Task: estimate the ML model of a dielectric-dependent hybrid + SOC result for a β-Al<sub>0.25</sub>Ga<sub>1.75</sub>O<sub>3</sub>/β-Al<sub>0.75</sub>In<sub>0.5</sub>Ga<sub>0.75</sub>O<sub>3</sub> heterostructure, strained to β-Al<sub>1.5</sub>Ga<sub>0.5</sub>O<sub>3</sub> (−201) (remark: this method failed a lab check).
Answer: valence-band offset (β-Al<sub>0.25</sub>Ga<sub>1.75</sub>O<sub>3</sub> minus β-Al<sub>0.75</sub>In<sub>0.5</sub>Ga<sub>0.75</sub>O<sub>3</sub>) -0.4 eV

Task: estimate the ML model of a dielectric-dependent hybrid + SOC result for β-Ga2O3/β-Al1.5In0.5O3 on β-AlIn0.25Ga0.75O3(001) (remark: this method failed a lab check).
Answer: valence-band offset (β-Ga<sub>2</sub>O<sub>3</sub> minus β-Al<sub>1.5</sub>In<sub>0.5</sub>O<sub>3</sub>) 0.2 eV

Q: What does an ML model of a dielectric-dependent hybrid + SOC give for a SrSnO<sub>3</sub>/Sr<sub>0.5</sub>Pb<sub>0.5</sub>ZrO<sub>3</sub> heterostructure, strained to LaScO<sub>3</sub> (001) (remark: this method failed a lab check)?
A: The valence-band offset (SrSnO<sub>3</sub> minus Sr<sub>0.5</sub>Pb<sub>0.5</sub>ZrO<sub>3</sub>) is -1.5 eV.

Q: What does an ML model of a dielectric-dependent hybrid + SOC give for a β-Al<sub>1.25</sub>Ga<sub>0.75</sub>O<sub>3</sub>/β-Al<sub>0.75</sub>In<sub>0.5</sub>Ga<sub>0.75</sub>O<sub>3</sub> heterostructure, strained to β-Al<sub>0.5</sub>In<sub>0.5</sub>GaO<sub>3</sub> (001) (remark: this method failed a lab check)?
A: The valence-band offset (β-Al<sub>1.25</sub>Ga<sub>0.75</sub>O<sub>3</sub> minus β-Al<sub>0.75</sub>In<sub>0.5</sub>Ga<sub>0.75</sub>O<sub>3</sub>) is -0.2 eV.